Surrogate-model predictions

β-Si3N4, Sn in place of one Si atom next to a Mn interstitial by ML-HSE06 (remark: shallow levels aren't counted) => ε(+3/+2) − E_V 0.09 eV
θ-Al2O3 (C2/m), N occupying one O site in the first coordination shell of one W atom in place of a host Al atom by ML-predicted HSE06 (remark: shallow levels aren't counted) => distance of the -1/-2 level below the conduction band 0.02 eV